Rough figures, taken from calculations and perturbed at random

Within approximate HSE06, substitutional Sc on the Si site immediately neighbouring one O atom in place of a host C atom in 4H-SiC is found to have a +1/0 level relative to the VBM of 2.36 eV.
Within approximate HSE06, a complex of a Ge atom occupying an Al site and Zr at an Al site in α-Al2O3 (remark: some electrons of Ge_Al–Zr_Al(-3) may be the host's own) is found to have a binding energy (positive if they attract) (Ge_Al(-2) + Zr_Al(-1) → Ge_Al–Zr_Al(-3)) of 1.22 eV.